- AlLi₅H₂Cl₆ (P4₃32): ML-DFT-r2SCAN bulk modulus 23.5 GPa
- Hf₂Au/GaN (0001̄) Schottky junction: ML-DFT-r2SCAN interface energy -0.29 J/m²